Surrogate-model predictions

β-trisilicon tetranitride, Na_i–Cr_i complex by ML-predicted HSE (remark: shallow levels aren't counted) => (+3/+2) triple donor level below the conduction band 5.03 eV
ordered Hf0.5Zr0.5O2 (Pc), Si_O–Fe_Zr complex, ordered mixed crystal by ML-HSE (remark: shallow levels aren't counted) => (0/−1) acceptor level below the conduction band 2.1 eV
Cu2O (Pn-3m), Mg on Cu's site next to S on O's site by surrogate HSE (remark: shallow levels aren't counted) => (+1/0) donor level below the conduction band 0.47 eV
hafnon (hafnium(IV) silicate), Na_Si–B_Hf complex by ML-HSE (remark: shallow levels aren't counted) => (−3/−4) transition level below the conduction band 3.83 eV
c-indium sesquioxide, O_i–In_i complex by ML-estimated HSE (remark: shallow levels aren't counted) => (+3/+1) transition level below the conduction band 1.51 eV
diamond (carbon), O_i–Mg_C complex by ML-predicted HSE (remark: shallow levels aren't counted) => (+1/0) donor level below the conduction band 4.09 eV
ceria (CeO2) (Fm-3m), Ge on Ce's site next to interstitial H by ML-predicted HSE (remark: shallow levels aren't counted) => (+1/−1) transition level below the conduction band 0.63 eV
monoclinic zirconium oxide (P21/c), In_Zr–Be_Zr complex by ML-predicted HSE (remark: shallow levels aren't counted) => (+1/0) donor level below the conduction band 4.49 eV
2H-molybdenum(IV) sulfide (P63/mmc), Cl_S–B_Mo complex by ML-HSE (remark: shallow levels aren't counted) => (0/−1) acceptor level below the conduction band 1.28 eV
wurtzite gallium mononitride (P63mc), N_i–Cd_Ga complex by ML-estimated HSE (remark: shallow levels aren't counted) => (0/−1) acceptor level below the conduction band 0.54 eV
zinc-blende ZnS, Fe_i–V_S complex by surrogate HSE (remark: shallow levels aren't counted) => (0/−1) acceptor level below the conduction band 0.65 eV
rhombohedral lanthanum aluminum oxide, Cu_Al–Ba_La complex by ML-HSE (remark: shallow levels aren't counted) => (0/−1) acceptor level below the conduction band 4.74 eV